Estimates for ideal, clean interfaces

{"formula": "TiGa₃(112) (I4/mmm)/Ag₂O₃(010) (Fdd2) stack", "xc": "estimated r2SCAN+rVV10", "remark": "this method failed a lab check: work of separation", "W_sep [J/m²]": 6.64}